Neural-network predictions for known or invented materials (not first-principles results).

[ML-r2SCAN] melt-quenched amorphous W–Nb–O (16.5 at.% W, 9.7 at.% Nb and 73.8 at.% O) (remark: a learned potential made the glass): total dielectric constant (electronic + ionic) = 14.1
[ML-r2SCAN] melt-quenched amorphous Bi–Ti–O (23.5 at.% Bi, 13.8 at.% Ti and 62.8 at.% O) (remark: a learned potential made the glass): total dielectric constant (electronic + ionic) = 29.4
[ML-r2SCAN] amorphous Y46Hf45Zr9 oxide (remark: a learned potential made the glass): total dielectric constant (electronic + ionic) = 19.7
[ML-r2SCAN] amorphous Hf71Nb17Bi12 oxide (remark: a learned potential made the glass): total dielectric constant (electronic + ionic) = 21.0
[ML-r2SCAN] amorphous Ge48As21Se31 (remark: a learned potential made the glass): total dielectric constant (electronic + ionic) = 20.2
[ML-r2SCAN] melt-quenched amorphous B–Mg–Si–O–N (27.2 at.% B, 8.1 at.% Mg, 7.2 at.% Si, 46 at.% O and 11.5 at.% N) (remark: a learned potential made the glass): total dielectric constant (electronic + ionic) = 5.23
[ML-r2SCAN] melt-quenched amorphous Si–B–O–N (35.7 at.% Si, 6.3 at.% B, 12.2 at.% O and 45.8 at.% N) (remark: a learned potential made the glass): total dielectric constant (electronic + ionic) = 7.32
[ML-r2SCAN] amorphous Si80Zr11B5Ca4 oxynitride with 75% N (remark: a learned potential made the glass): total dielectric constant (electronic + ionic) = 9.5
[ML-r2SCAN] melt-quenched amorphous GeSeS (atomic ratio Ge:Se:S = 42:29:29) (remark: a learned potential made the glass): total dielectric constant (electronic + ionic) = 13.4
[ML-r2SCAN] melt-quenched amorphous HfSiTeSe (atomic ratio Hf:Si:Te:Se = 32:20:32:16) (remark: a learned potential made the glass): total dielectric constant (electronic + ionic) = 17.7
[ML-r2SCAN] amorphous Ni75P25 oxide (remark: a learned potential made the glass): total dielectric constant (electronic + ionic) = 9.2
[ML-r2SCAN] melt-quenched amorphous Bi–Zr–Ga–O (32.4 at.% Bi, 4.7 at.% Zr, 2 at.% Ga and 60.9 at.% O) (remark: a learned potential made the glass): total dielectric constant (electronic + ionic) = 25.3
[ML-r2SCAN] amorphous N45Zr36Si13Hf6 oxide (remark: a learned potential made the glass): total dielectric constant (electronic + ionic) = 12.2
[ML-r2SCAN] melt-quenched amorphous Nb–Hf–O (27.3 at.% Nb, 1.4 at.% Hf and 71.2 at.% O) (remark: a learned potential made the glass): total dielectric constant (electronic + ionic) = 23.9
[ML-r2SCAN] melt-quenched amorphous GeTeSe (atomic ratio Ge:Te:Se = 31:34:35) (remark: a learned potential made the glass): total dielectric constant (electronic + ionic) = 15.2
[ML-r2SCAN] amorphous Ge41Al29Sn20Zn10 oxide (remark: a learned potential made the glass): total dielectric constant (electronic + ionic) = 9.9